Estimated by a model fitted to DFT

Pnma CoB(001) on P63/mmc Be(0001) was studied in surrogate r2SCAN+rVV10, where its work of separation equals 4.3 J/m².

Within surrogate r2SCAN+rVV10, LaMg2(111) grown on TiSi2(010) [Fddd] is found to have a work of separation of 2.54 J/m².

P-3m1 Li2CeN2(0001) on P63mc GaN(0001)B was studied in surrogate r2SCAN+rVV10, where its work of separation equals 2.43 J/m².

Within surrogate r2SCAN+rVV10, SrO(100) grown on SiC(110) [F-43m] is found to have a work of separation of 1.21 J/m².

Within surrogate r2SCAN+rVV10, YIr2(111) grown on Ti3InN(111) is found to have a work of separation of 3.83 J/m².

InF3(10-14) grown on Cu2SiS3(010) was studied in surrogate r2SCAN+rVV10, where its work of separation equals 1.34 J/m².

Within surrogate r2SCAN+rVV10, Mo2N(001) grown on LiI(100) (remark: this method failed a lab check: work of separation) is found to have a work of separation of 0.69 J/m².

Within surrogate r2SCAN+rVV10, AuSn(10-11) grown on TeO3(12-32) (remark: this method failed a lab check: work of separation) is found to have a work of separation of 2.41 J/m².

La2TiO5(001) grown on InGaP2(100) [zincblende (110)] was studied in surrogate r2SCAN+rVV10, where its work of separation equals 1.43 J/m².

Within surrogate r2SCAN+rVV10, Cmcm TiSi2(010) on Pbcn V2C(110) is found to have a work of separation of 4.84 J/m².

Within surrogate r2SCAN+rVV10, BiTi8O7(010) grown on NaTmS2(10-14) (remark: this method failed a lab check: work of separation) is found to have a work of separation of 1.11 J/m².

TiGa3(001) grown on CaHBr(001) was studied in surrogate r2SCAN+rVV10 (remark: this method failed a lab check: work of separation), where its work of separation equals 0.73 J/m².